Properties predicted by machine learning for materials that may not exist (not calculations).

ML-RPBE run on C₂Ta₂V (0 0 1) in C2/m, no. 12 finished: H adsorption energy (RPBE) = -0.83 eV
ML-r2SCAN+rVV10 with HSE06 band edges run on zircon-type HfSiO₄ (101) on hexagonal Li₃As (0001) finished: hole barrier from HfSiO₄ into Li₃As = -4.13 eV